Machine-learning estimates, not calculations

P42/mnm RuO2(100) on Fd-3m MgCu2(111); estimated r2SCAN+rVV10; work of separation: 3.35 J/m²